Rough figures, taken from calculations and perturbed at random

approximate HSE06 run on zinc-blende InP, complex of a N atom occupying a P site and Si in place of one In atom finished: binding energy in the neutral charge state = 0.02 eV
approximate r2SCAN run on 4H-SiC, Bi_Si + V_Si complex [+1], unpaired electrons: 2 finished: migration barrier (within the (0 0 1) plane) = 6.29 eV
approximate HSE06 run on monoclinic ZrO2 (P21/c), O vacancy with a single Ga atom replacing Zr as its nearest neighbour finished: binding energy (attraction positive) for Ga_Zr(-1) + v_O(-1) → Ga_Zr–v_O(-2) = 1.28 eV
approximate HSE06 run on SiGe, ordered as zinc blende (the real alloy is random), B on Si's site next to a vacancy of Ge (remark: B_Si–v_Ge(-1) can rearrange into a lower defect; B_Si–v_Ge(-2) can rearrange into a lower defect) finished: transition level above valence band (-1/-2) = 1.7 eV
approximate HSE06 run on La2O3 (P-3m1), Sb(i) [+5], hexagonal finished: activation energy for migration (within the (0 0 1) plane) = 2.02 eV
approximate r2SCAN run on rhombohedral LaAlO3, B_i with charge +3 finished: migration barrier (within the (0 0 1) plane) = 1.47 eV
approximate HSE06 run on α-quartz GeO2, F_O substitution next to a vacancy on the Ge site (remark: F_O–v_Ge(-3) may not be converged; F_O–v_Ge can rearrange into a lower defect) finished: E_C − ε(-1/-3) = 1.5 eV
approximate HSE06 run on α-Al2O3, Cl atom occupying an O site next to substitutional F on the O sublattice finished: ε(+2/0) − E_V = 6.88 eV
approximate r2SCAN run on Si2N2O, interstitial Mn atoms with charge 0, orthorhombic, unpaired electrons: 3 (remark: In HSE06 the form with 5 unpaired electrons is 0.12 eV lower, and its own barrier is 0.47 eV) finished: migration barrier (along [0 0 1]) = 0.26 eV
approximate HSE06 run on HfSiO4, mobile interstitial Br carrying total charge -1, zircon-type (remark: In r2SCAN a form with the displaced host atom further from the guest, or the host further rearranged, lies up to 1.1 eV below the lowest compact form) finished: migration barrier (along [0 0 1]) = 0.13 eV
approximate HSE06 run on wurtzite GaN (P63mc), 1NN complex of the Fe-on-Ga substitution with one C atom in place of a host Ga atom finished: binding energy in the neutral charge state = 0.99 eV
approximate HSE06 run on monoclinic HfO2 (P21/c), magnesium substituting for hafnium next to a vacancy on the oxygen site finished: pair binding energy at total charge -1 = 0.77 eV